Properties predicted by machine learning for known or invented materials

ML-r²SCAN+rVV10 predicts that Tm₂Zn₄HgTe₃S₅ (No. 160) has an effective mass of holes of 0.51 m_e.

ML-r²SCAN gives PrGd7Ga8O24 (Cm) an effective mass of holes of 2.96 m_e.

ML-r²SCAN gives Lu₂TiO₅ (No. 15) an effective mass of holes of 3.00 m_e.

ML-r²SCAN+U predicts that Co(SO₄)F (No. 2) has an effective mass of holes of 5.2 m_e.

ML-r²SCAN gives SrZnF₄ (No. 141) an effective mass of holes of 5.7 m_e.

ML-r²SCAN, averaged at 300 K, over all directions predicts that AgBe2AlSe4 (I-42m) has an avg. m_h* of 0.87 m_e.

ML-r²SCAN predicts that MgInBO4 (Pnma) has an effective mass of holes of 3.3 m_e.

ML-r²SCAN gives BaCaHfSnO₆ (No. 14) an effective mass of holes of 3.16 m_e.

ML-r²SCAN+U predicts that Eu₂Mn(BS₃)₂ (No. 13) has an effective mass of holes of 20.0 m_e.

ML-r²SCAN+rVV10 gives InAsTe4 (C2/c) an effective mass of holes of 0.66 m_e.

ML-r²SCAN+rVV10 predicts that Sr5Ca3B4Se18 (P312) has an effective mass of holes of 2.86 m_e.

ML-r²SCAN gives Ra₄Ti₂GePbO₁₂ (No. 59) an effective mass of holes of 2.16 m_e.

ML-r²SCAN predicts that Hg4H3Pb8F21 (C2/m) has an effective mass of holes of 5.9 m_e.

ML-r²SCAN predicts that SrPtS₃ (No. 185) has an effective mass of holes of 1.78 m_e.

ML-r²SCAN predicts that BaScBTe₄ (No. 11) has an effective mass of holes of 0.45 m_e.

ML-r²SCAN+U predicts that Cs2Pu3Cr2O9 (P-3) has an effective mass of holes of 16.1 m_e.